Predictions of a model fitted to DFT for possibly hypothetical materials (not calculations).

When monoclinic Sc2Ni3Pt3Se9 [C2/m, no. 12] is calculated with ML-DFT (r2SCAN), the σ_abs/V for a small spherical nanoparticle in water at λ = 700–1350 nm is 5.7 μm²/μm³. We ran ML-DFT (r2SCAN) on trigonal BaMgAg2Ga2 [P-3m1, no. 164] and found that its σ_abs/V for a small spherical nanoparticle in water at λ = 700–1350 nm is 5.2 μm²/μm³. We ran ML-DFT (r2SCAN) on hexagonal Mg3Cr8Mo [P-6m2, no. 187] and found that its σ_abs/V for a small spherical nanoparticle in water at λ = 700–1350 nm is 3.7 μm²/μm³. We ran ML-DFT (r2SCAN) on monoclinic Zn2Ni2Ga3 [C2/m, no. 12] and found that its σ_abs/V for a small spherical nanoparticle in water at λ = 700–1350 nm is 5.1 μm²/μm³. We ran ML-DFT (r2SCAN) on Ti5V5Bi4Sb4 [P4/mmm] and found that its σ_abs/V for a small spherical nanoparticle in water at λ = 700–1350 nm is 4.7 μm²/μm³. We ran ML-r²SCAN+rVV10 on hexagonal ordered Ta1.5Nb0.5N3 [P63/mcm, no. 193] and found that its σ_abs/V for a small spherical nanoparticle in water at λ = 700–1350 nm is 4.5 μm²/μm³. When Y6Pt2In [Immm] is calculated with ML-DFT (r2SCAN), the σ_abs/V for a small spherical nanoparticle in water at λ = 700–1350 nm is 5.4 μm²/μm³. We ran ML-DFT (r2SCAN) on Sr2Pd6GaAs [C2/m] and found that its σ_abs/V for a small spherical nanoparticle in water at λ = 700–1350 nm is 6.3 μm²/μm³. We ran ML-DFT (r2SCAN) on hexagonal Co3Rh2Pt [P6322, no. 182] and found that its σ_abs/V for a small spherical nanoparticle in water at λ = 700–1350 nm is 3.2 μm²/μm³. We ran ML-DFT (r2SCAN) on orthorhombic BaRhGa4 [Cmcm, no. 63] and found that its σ_abs/V for a small spherical nanoparticle in water at λ = 700–1350 nm is 3.8 μm²/μm³. We ran ML-DFT (r2SCAN) on tetragonal TiNi14Sn [P4/mmm, no. 123] and found that its σ_abs/V for a small spherical nanoparticle in water at λ = 700–1350 nm is 3.5 μm²/μm³. When LaMgZn2Ir8Rh2 [C2/m] is calculated with ML-DFT (r2SCAN), the σ_abs/V for a small spherical nanoparticle in water at λ = 700–1350 nm is 2.9 μm²/μm³.